# Learned estimates of DFT results for known or invented materials

Compound; Space group; Case; Method; Result
Ba₂Ca₆Ge₄Ir₃Rh; P2₁/m; -; ML-r²SCAN; imaginary part of the interband dielectric function at 0.5 eV 27.3
Al₄GaAu₃La₂; P4̄m2; -; ML-r²SCAN; resistivity–mean free path product (ρλ) 15.9 ×10⁻¹⁶ Ω m²
Ga₂CuMgSc₄; R3̄m; -; ML-r²SCAN; visible light transmission (VLT) through a 10 nm film 24.3 %
Fe₄W₂Ta₃; P3̄m1; -; ML-r²SCAN; Young's modulus 241 GPa
PbSr6Se8; R-3; -; ML-r2SCAN+rVV10; minimum phonon thermal conductivity 0.457 W m-1 K-1
VInLa₃S₇; P1; -; ML-r²SCAN; mh* (DOS) 8.4 m_0
NbP4Se5S5Cl5; P21; -; ML-r2SCAN+rVV10 shifted to the HSE06 gap; optical anisotropy Δn in the long-wavelength limit 0.142
MnZnMg₁₄O₁₆; Pmmm; evaluated at temperature T = 300 K; ML-r2SCAN+U; wavenumber below which vibrational modes carry 50% of the heat current 79.2 cm⁻¹
RhAsSe; Pca2₁; -; ML-r²SCAN; birefringence δ 0.025
Ni₂AsSeO₆; P4̄2₁m; -; ML-r2SCAN+U; elastic constant C11 188 GPa
film of P3̄m1 TiTe₂ (0001) on P4mm PbTiO₃ (100); -; -; ML-r2SCAN+rVV10; interfacial dipole -0.17 eV
Sn(PO4)F; Pnma; -; ML-r²SCAN; F_vib including zero-point energy at 298 K 61 meV/atom
Sc₄ZnAs₄Se; R3m; -; ML-r2SCAN+rVV10; AU 0.32
BaSc2ZnAl; I-4m2; -; ML-r²SCAN; bulk modulus under hydrostatic loading 42 GPa
Sn₂TlAs; I4/mmm; -; ML-r2SCAN+rVV10; hyperbolic bandwidth 0.000 eV
Ni₂Cu₂Al₄Ti₂O₁₃; P1̄; evaluated at temperature T = 300 K; ML-r2SCAN+U; wavenumber below which vibrational modes carry 90% of the heat current 277 cm⁻¹